Th4UO10 (R-3m) | ML-PBEsol+U | strongest infrared line: 240 cm-1